Machine-learning estimates, not calculations

[surrogate hybrid DFT (HSE06)] Si2N2O [Cmc21], Se on N's site next to Ta on Si's site (remark: shallow levels aren't counted): (2+/+) charge transition level above the VBM = 3.07 eV
[surrogate hybrid DFT (HSE06)] beta-SiC, oxygen–gallium complex (O_C–Ga_C) (remark: shallow levels aren't counted): (2+/+) charge transition level above the VBM = 0.34 eV
[estimated hybrid DFT (HSE06)] ceria (CeO2), strontium–aluminum complex (Sr_Ce–Al_Ce) (remark: shallow levels aren't counted): (+/0) charge transition level above the VBM = 0.77 eV
[ML-estimated hybrid DFT (HSE06)] zinc-blende SiGe [F-43m], S on Si's site next to interstitial F, an ordered alloy (remark: shallow levels aren't counted): (0/-) charge transition level above the VBM = 0.89 eV
[ML-estimated hybrid DFT (HSE06)] α-BeO, vacancy–antimony complex (V_Be–Sb_Be) (remark: shallow levels aren't counted): (-/3-) charge transition level above the VBM = 7.73 eV
[ML-estimated hybrid DFT (HSE06)] ZB GaAs, rhenium–lithium complex (Re_Ga–Li_Ga) (remark: shallow levels aren't counted): (-/2-) charge transition level above the VBM = 1.19 eV
[ML-estimated hybrid DFT (HSE06)] diamond-cubic Ge [Fd-3m], zinc–zinc complex (Zn_Ge–Zn_Ge) (remark: shallow levels aren't counted): (3-/4-) charge transition level above the VBM = 0.7 eV
[estimated hybrid DFT (HSE06)] diamond cubic Si [Fd-3m], Al on Si's site next to interstitial Mn (remark: shallow levels aren't counted): (+/0) charge transition level above the VBM = 0.88 eV
[ML-predicted hybrid DFT (HSE06)] cubic Sc2O3 [Ia-3], Lu on Sc's site next to S on O's site (remark: shallow levels aren't counted): (0/-) charge transition level above the VBM = 5.53 eV
[ML-estimated hybrid DFT (HSE06)] polar orthorhombic HfO2 [Pca21], vacancy–lithium complex (V_O–Li_Hf) (remark: shallow levels aren't counted): (3-/5-) charge transition level above the VBM = 5.81 eV
[ML-estimated hybrid DFT (HSE06)] theta-Al2O3 [C2/m], vanadium in an interstitial position complexed with zinc substituting for aluminum (remark: shallow levels aren't counted): (+/0) charge transition level above the VBM = 4.1 eV
[ML-hybrid DFT (HSE06)] CuAu-I ordered InGaAs2 [P-4m2], zinc–lithium complex (Zn_Ga–Li_In), an ordered alloy (remark: shallow levels aren't counted): (-/2-) charge transition level above the VBM = 0.31 eV